Estimates, from a fitted model

Columns: ML-estimated band gap [eV]; ML-estimated melting point T_m [K]; ML-estimated hardness H [GPa]; ML-estimated Debye temperature [kelvin]
Sr2ZnSe3 is 2.8, 1511, 1.9, 240
NaLi2LaIrBr9 is 2.5, 756, 0.9, 150
Ga4MnS7 is 3.2, 1386, 3.4, 290
HgN is 1.3, 697, 1.7, 150
Mn0.3Co0.7Te is 0.53, 1103, 2.5, 210
SmAg0.9Cu2.1S3 is 1.7, 1299, 2.2, 260
NbGaCO5 is 3.6, 1261, 6.4, 420
NaInTe1.14Se0.86 is 2.0, 995, 1.0, 160
YbNdLu2In6Se15 is 1.3, 1324, 2.4, 210
Rb0.5K0.5SmO2 is 5.0, 2056, 4.2, 350
Rb2Hg3Se4 is 2.0, 945, 0.74, 130
Cu0.5Ag0.5SbS2 is 1.5, 779, 1.8, 230
Al2Fe7P6O25 is 3.1, 1347, 7.3, 540
CsV2I3O13 is 2.3, 774, 2.9, 250
K0.9Na0.1YS2 is 4.0, 1858, 2.1, 330
Ba3As3BrO10 is 4.7, 1467, 2.9, 300
In1.1Sb0.9Se0.15 is 0.24, 845, 2.5, 200
NaYS1.98Se0.02 is 3.9, 1868, 2.2, 350
RhBiS is 0.48, 1428, 6.7, 300
KYbGeS4 is 2.1, 1226, 2.3, 220
SrSb2W2O12 is 3.5, 1466, 6.6, 380
Tl0.85Cu0.15Se is 0.8, 717, 0.71, 140
Cs1.7K0.3SnI5Br is 1.4, 704, 0.61, 100
AsClLi6S5 is 2.9, 994, 1.6, 340
Gd(AgTe)3 is 0.68, 1202, 1.0, 160
PrAg2P2S7 is 2.4, 1062, 1.8, 230
LaClO3 is 6.1, 965, 2.3, 290
cubic Cd2Si (Fm-3m) is 0.53, 859, 3.1, 270
In0.11Ga0.89N is 2.9, 2026, 14, 580
CuGa0.9Al0.1Se2 is 1.8, 1303, 3.5, 260
Na3PS3 (P213) is 3.4, 912, 1.3, 280
AsAu3S3 is 2.0, 729, 1.2, 120